These calculated values have been blurred a little, so none is exact

{"formula": "monoclinic HfO2", "sg": "P21/c", "case": "Lu on Hf's site next to N on O's site", "xc": "approximate hybrid DFT (HSE06)", "remark": "the host may rearrange around Lu_Hf–N_O(+4); the host may rearrange around Lu_Hf–N_O(+3)", "(4+/3+) transition level above the valence band [eV]": 0.92}
{"formula": "wurtzite gallium mononitride", "sg": "P6_3mc", "case": "O_N-Si_Ga complex", "xc": "approximate hybrid DFT (HSE06)", "pair binding energy (Fermi energy at the conduction band edge, energy cost of separating the pair) [eV]": -1.15}